# Machine-learning estimates for known or invented materials (not first-principles results)

With ML-r²SCAN, we obtain for MgAlVS4 (space group Imma) a mh* of 2.8 m₀.

With ML-r²SCAN, we obtain for CaRu3O12 (space group R3c) a predicted bandgap energy of 0.0 eV.

With ML-r²SCAN, we obtain for the a-HfO2–largely disordered ReTl interface, interfacial oxygen 4.5 nm⁻² (remark: a learned potential made the glass; this method failed a lab check) a Φm,eff of 4.7 eV.

With ML-r²SCAN, we obtain for Ni2In in contact with c-BN(110) an interface energy of 3.3 J m-2.

Calculations on Sc2AuAs (space group P2_1/m) with ML-r2SCAN+rVV10 yield a plasma frequency of 3.0 eV.

Calculations on amorphous Si14Se86 with ML-r2SCAN+D3 (remark: a learned potential made the glass) yield a predicted electronic band gap ignoring tail states of 1.8 eV.

With ML-r²SCAN, we obtain for Zr3Au2Al (space group Fd-3m) (remark: without LO-TO splitting) an ω_max(Γ) of 286 cm⁻¹.

Calculations on Yb2Sb3Mo6Se6S3 (space group Cmc2_1) with ML-r²SCAN yield a ΔHf of -0.9 eV per atom.

Calculations on Ba3CaPb12Se16(010) (space group Cmmm) (from the bulk band edges) with ML-r2SCAN+rVV10 yield an E_vac − E_VBM of 4.4 eV.

Calculations on glassy SiMgON (23.5 at.% Si, 17.8 at.% Mg, 46.4 at.% O and 12.3 at.% N) with ML-r²SCAN (remark: a learned potential made the glass) yield a predicted Eg including tail states of 3.5 eV.

Calculations on CH3N5OZn (space group Pbcm) with ML-GW (G₀W₀@r2SCAN) yield a predicted bandgap energy of 6.6 eV.

With ML-r²SCAN, we obtain for V3Pt on amorphous SiO2 (remark: a learned potential made the glass; this method failed a lab check) a Φm,eff of 4.2 eV.